ML-HSE gives the Ga_Bi defect in InBiS₃ [Pnma] (remark: further charges may be stable) an ε(0/−) − Ev of 2.0 eV.